SnF3 (111) [Fm-3m] with a PbS (111) [Fm-3m] overlayer
functional: ML-r2SCAN+rVV10 with HSE06 band edges
valence offset (film less substrate): 2.63 eV

LaCuOS (001) [P4/nmm] with a CaTiO3 (010) [Pnma] overlayer
functional: ML-r2SCAN+rVV10 with HSE06 band edges
valence offset (film less substrate): -2.18 eV

Y2S3 (110) [Ia-3] with a KI (110) [Fm-3m] overlayer
functional: ML-r2SCAN+rVV10 with HSE06 band edges
valence offset (film less substrate): -0.43 eV

P (010) [Cmce] with a CaMg2As2 (10-11) [P-3m1] overlayer
functional: ML-r2SCAN+rVV10 with HSE06 band edges
valence offset (film less substrate): 0.10 eV

Si (100) [Fd-3m] with a BaPdS2 (110) [Cmcm] overlayer, lattice match 3
functional: ML-r2SCAN+rVV10 with HSE06 band edges
valence offset (film less substrate): -0.51 eV

Na2PtO2 (001) [Immm] with a CuGaS2 (103) [I-42d] overlayer, lattice match 3
functional: ML-r2SCAN+rVV10 with HSE06 band edges
valence offset (film less substrate): -0.71 eV

P-3m1 Cs2PtC2(10-10) on P-3m1 La2O3(01-11), fit 2
functional: ML-r2SCAN+rVV10 with HSE06 band edges
valence offset (film less substrate): 3.43 eV

I4/mmm CaO2(001) on Fm-3m SnTe(100)
functional: ML-r2SCAN+rVV10 with HSE06 band edges
valence offset (film less substrate): -2.34 eV

F-43m AlAs(110) on Pm-3m LaAlO3(100)
functional: ML-r2SCAN+rVV10 with HSE06 band edges
valence offset (film less substrate): 3.18 eV

BaS (100) [Fm-3m] with a CaF2 (110) [Fm-3m] overlayer
functional: ML-r2SCAN+rVV10 with HSE06 band edges
valence offset (film less substrate): -4.46 eV

MnTiO3 (01-12) [R-3] with a BaTe2 (112) [I4/mcm] overlayer
functional: ML-r2SCAN+rVV10 with HSE06 band edges
valence offset (film less substrate): 1.81 eV

InS (010) [Pnnm] with a TiO2 (101) [I41/amd] overlayer
functional: ML-r2SCAN+rVV10 with HSE06 band edges
valence offset (film less substrate): -2.41 eV

P-3m1 PtS2(0001) on I4/m Ga2Te5(101)
functional: ML-r2SCAN+rVV10 with HSE06 band edges
valence offset (film less substrate): -0.30 eV

Ge (110) [Fd-3m] with a LiI (100) [Fm-3m] overlayer, lattice match 3
functional: ML-r2SCAN+rVV10 with HSE06 band edges
valence offset (film less substrate): -2.21 eV

ZrO2 (100) [Pca21] with a MnS (100) [Fm-3m] overlayer
functional: ML-r2SCAN+rVV10 with HSE06 band edges
valence offset (film less substrate): 2.73 eV

Ag2BaGeS4 (100) [I-42m] with a GeAsSe (001) [Pnna] overlayer
functional: ML-r2SCAN+rVV10 with HSE06 band edges
valence offset (film less substrate): -0.73 eV